# Surrogate-model predictions for possibly hypothetical materials

NiZrTe2 in Cmce by ML-r²SCAN+rVV10 => predicted band gap 0.00 eV
La3Ni7Pd2 in R-3m by ML-r2SCAN => predicted band gap 0.00 eV
Li3MnO4 in I-43m by ML-r²SCAN+rVV10 => predicted band gap 0.91 eV
Be2GeON2 in Cc by ML-r2SCAN => predicted band gap 4.58 eV
Pu2Se3 in Pnma by ML-r²SCAN+rVV10 => predicted band gap 0.04 eV
Sr4Mg3 in I4/mmm by ML-r2SCAN => predicted band gap 0.00 eV
C14F14IBrO in P2_1 by ML-r²SCAN+rVV10 => predicted band gap 3.41 eV
InRhVO6 in Pm by ML-r2SCAN => predicted band gap 0.03 eV
Sc8GaTe3S3 in R-3m by ML-r2SCAN => predicted band gap 0.00 eV
Sr2Ca4Ti3Ga21 in Pn-3 by ML-r2SCAN => predicted band gap 0.00 eV
Ti2PtBN in R-3m by ML-r2SCAN => predicted band gap 0.00 eV
LaMg2Zn4 in I4/mmm by ML-r2SCAN => predicted band gap 0.00 eV